Surrogate-model predictions

formula  method  work per unit area to separate the interface into two free surfaces [J m⁻²]
hexagonal CdS(10$\bar{1}$0) on an orthorhombic BaTiO$_{3}$(100) substrate  surrogate r2SCAN+rVV10  0.73